Estimates, from a fitted model

For each compound: ML-estimated melting temperature [K]; ML-estimated thermal conductivity [W/(cm K)]; ML-estimated formation energy [eV/atom]; ML-estimated atomic volume [Å³]
nickel metasilicate (C2/c) | 1747 0.068 -2.37 10.31
S6 Sn1 Tl2 V2 | 1135 0.0077 -0.74 22.6
Ni1 Pr2 | 902 0.0350 -0.22 26.1
Sn7 Yb3 | 1149 0.203 -0.56 26.3
lead tetrabromide | 394 0.0055 -0.56 36.1
Na3LaCl6 (Fm-3m) | 869 0.0105 -2.35 26.5